| compound | space group | case | method | remark | trap level Et − Ev (1+/0) [eV] |
|---|---|---|---|---|---|
| Nb2MoS8 | P1 | Nb vacancy | ML-r2SCAN with HSE06 band edges | further charges may be stable | 0.28 |